# Learned estimates of DFT results (not calculations)

Calculations on the a-SiO2/a-HfO2 heterostructure with a ternary oxide interlayer of 75 cation% Ti and 25 cation% Eu with ML-r²SCAN (remark: a learned potential made the glass; this method failed a lab check; the HfO2 is largely crystalline) yield a ΔV_th of -0.14 V.
With ML-r²SCAN, we obtain for the a-SiO2/a-HfO2 heterostructure with a ternary oxide interlayer of 75 cation% Ga and 25 cation% Li (remark: a learned potential made the glass; this method failed a lab check; the HfO2 is largely crystalline) a ΔV_th of -0.30 V.
Calculations on amorphous SiO2/HfO2 with an oxide layer of 75% Te and 25% Y with ML-r²SCAN (remark: a learned potential made the glass; this method failed a lab check; the HfO2 is largely crystalline) yield a ΔV_th of -0.69 V.
Calculations on the a-SiO2/a-HfO2 heterostructure with a ternary oxide interlayer of 50 cation% Gd and 50 cation% Zr with ML-r²SCAN (remark: a learned potential made the glass; this method failed a lab check; the HfO2 is largely crystalline) yield a ΔV_th of -0.26 V.